Properties predicted by machine learning for known or invented materials.

Compound  Symmetry  System  Functional  Remark  Result
monoclinic Ag2CdSiO4  No. 15  -  ML-r2SCAN meta-GGA  -  electronic permittivity 4.40
tetragonal La5PtCu2  No. 140  -  ML-r2SCAN meta-GGA  -  shear modulus 9.6 GPa
cubic ThAl  No. 221  -  ML-r2SCAN meta-GGA  -  plasma frequency 3.85 eV
a-Se-Ge-Sb (30 at.% Ge and 17 at.% Sb, balance Se)  -  -  ML-r2SCAN+D3  a learned potential made the glass  formation energy -0.13 eV/atom
rhombohedral NaTl2As3S6  No. 166  -  ML-HSEsol  -  energy of formation -0.37 eV/atom
La2HfCu6Ru15  P-3  -  ML-r2SCAN meta-GGA  -  shear modulus 66 GPa
Ag host with Hf solute at T = 600 K  -  -  ML-r2SCAN meta-GGA  -  free energy of segregation to grain boundaries -0.09 eV
a-AlTaON (27.7 at.% Al, 9.7 at.% Ta, 56.4 at.% O and 6.3 at.% N)  -  -  ML-r2SCAN meta-GGA  a learned potential made the glass  estimated gap with tail states 3.31 eV
interface of In0.6875Ga0.3125As0.8125Sb0.1875 with AlGaP (Al content 62.5%), strained to GaSb (001)  -  -  ML-HSE06+SOC  this method failed a lab check  hole barrier from the first layer into the second 0.35 eV
Fe-Co-B-Hf metallic glass (28 at.% Co, 12 at.% B and 3 at.% Hf, balance Fe)  -  -  ML-r2SCAN meta-GGA  a learned potential made the glass  density 8.19 g/cm³
cubic CsPbCl3(110)/rutile IrO2(100) junction  -  -  ML-r2SCAN+rVV10  this method failed a lab check  work of separation 1.13 J/m²
delafossite PtCoO2(0001)/cubic BAs(111)B Schottky contact  -  -  ML-r2SCAN+rVV10 with HSE06 band edges  this method failed a lab check  electron barrier 1.30 eV
monoclinic AgMg2AlTe4  No. 15  -  ML-HSE06 hybrid DFT  -  electronic permittivity 5.94
ML GeS/Ag(111)  -  -  ML-r2SCAN+rVV10 with HSE06 band edges  this method failed a lab check  electron barrier 0.90 eV
tetragonal Cd2GeSiP4  No. 82  Si vacancy (VSi)  ML-HSE06 hybrid DFT  further charges may be stable  transition level above valence band (+1/0) 0.43 eV
triclinic La4Al5Te3O24  No. 1  -  ML-r2SCANh  -  static permittivity 13.9
interface of In0.8125Al0.1875As0.625P0.375 with InAlP (In content 87.5%), strained to InP (001)  -  -  ML-HSE06+SOC  this method failed a lab check  hole barrier from the first layer into the second 0.27 eV
rhombohedral HfTa2C2  No. 166  (0001) face  ML-r2SCAN+rVV10  -  work function 5.02 eV
AlMo on amorphous ZrO2  -  -  ML-r2SCAN meta-GGA  a learned potential made the glass; this method failed a lab check  effective work function 3.74 eV
α-Ti3SiC2(0001)/cubic CaF2(111) Schottky contact  -  -  ML-r2SCAN+rVV10 with HSE06 band edges  this method failed a lab check  electron barrier 2.00 eV
AuI homobilayer  -  -  ML-r2SCAN+rVV10  this method failed a lab check  work of separation 0.262 J/m²
orthorhombic YAgHfPt3  No. 63  neutral Ag vacancy (VAg), Ag-rich growth conditions  ML-r2SCAN+rVV10  -  defect formation energy 0.87 eV
Pnma SnSe(100) on R-3m RbDyS2(0001)  -  -  ML-r2SCAN+rVV10  this method failed a lab check  work of separation 0.25 J/m²
amorphous magnesium lanthanum tantalum silicon oxide (La/(Mg+La+Ta+Si) = 0.29, Ta/(Mg+La+Ta+Si) = 0.21, Si/(Mg+La+Ta+Si) = 0.09)  -  -  ML-HSE06 hybrid DFT  a learned potential made the glass  estimated gap with tail states 5.17 eV